Calculated results with some random noise added

{"compound": "β-Si3N4", "system": "C substituting for N paired with O replacing a N atom", "method": "approximate HSE06", "binding energy (positive if they attract) (Fermi level at the valence band's top) [eV]": -0.46}
{"compound": "Hf0.5Zr0.5O2 in hafnia's polar orthorhombic form, with Hf and Zr in alternate (001) planes", "system": "Si replacing a Hf atom paired with a Ta_Hf substitution", "method": "approximate HSE06", "binding energy associated with Si_Hf(-1) + Ta_Hf(0) → Si_Hf–Ta_Hf(-1) [eV]": 0.04}
{"compound": "monoclinic ZrO2", "system": "Ga at a site normally held by Zr directly beside Ti substituting for Zr", "method": "approximate HSE06", "depth of the -2/-3 level below the CBM [eV]": -0.39}
{"compound": "monoclinic HfO2", "space_group": "P21/c", "system": "Ca replacing a Hf atom paired with a Cu interstitial", "method": "approximate HSE06", "-1/-3 ionization level above the VBM [eV]": 5.27}
{"compound": "SiC", "space_group": "F-43m", "system": "Sn_Si-V_Si pair in charge state -1, 3C, unpaired electrons: 1", "method": "approximate r2SCAN", "remark": "The final single points moved r2SCAN's barrier by -0.13 eV, so it depends on the k-points, or on which electronic state a run finds; At the lowest form or the saddle a carrier is only weakly bound, and spreads over much of the supercell", "hopping barrier for long-range diffusion (in all three dimensions) [eV]": 4.05}
{"compound": "wurtzite AlN", "system": "Hf on Al's site next to Si on Al's site", "method": "approximate HSE06", "binding energy (positive if they attract) (between neutral defects) [eV]": 0.93}
{"compound": "Si-I", "system": "Sb occupying one Si site and the Si vacancy on neighbouring sites", "method": "approximate HSE06", "binding energy, neutral complex from neutral partners [eV]": 1.33}
{"compound": "α-quartz SiO2", "system": "Hf_Si substitution", "method": "approximate HSE06", "remark": "at or just beyond a band edge in HSE06", "transition level above valence band (0/-1) [eV]": 8.03}
{"compound": "alpha-Al2O3", "space_group": "R-3c", "system": "Ga on Al's site next to Mg on Al's site", "method": "approximate HSE06", "binding energy (positive if they attract) (Fermi level at mid-gap) [eV]": -0.11}
{"compound": "Ga2O3", "space_group": "C2/m", "system": "bromine migration by the interstitial mechanism, β-phase, charge +1", "method": "approximate r2SCAN", "long-range migration barrier (along [0 1 0]) [eV]": 0.03}